We used a machine-learned model to estimate what the named method would give for every value below; these are not calculations or measurements. Some random noise has been added.

What does ML-predicted r2SCAN give for the interfacial segregation energy of an interface between a-Ta0.6Si0.4O2.3 and Si (100) containing substitutional selenium on the Si site (remark: an idealized interface; a learned potential made the glass)? -1.53 eV.
For the E_bind for neutral pair from neutral constituents (positive = bound) of O_i-Mg_Sc in cubic Sc2O3, ML-predicted HSE06 yields 0.6 eV.
The ML-predicted HSE06 functional places the interstitial binding energy (relative to the existing neutral cluster and a distant neutral interstitial, positive if bound) for one platinum atom in an interstitial position added to the N3V cluster in diamond-cubic Ge (Fd-3m) at 1.9 eV.
With exchange and correlation described by ML-predicted HSE06, the association energy for neutral defects (positive if bound) for As on O's site next to interstitial Pt in alpha-SnO (P4/nmm) is 1.18 eV.
